Neural-network predictions for known or invented materials (not first-principles results):

monoclinic As4 Hf1 Sr2 Y1 [P2/m] was studied in ML-r²SCAN+rVV10, where its shear modulus μ equals 38 GPa.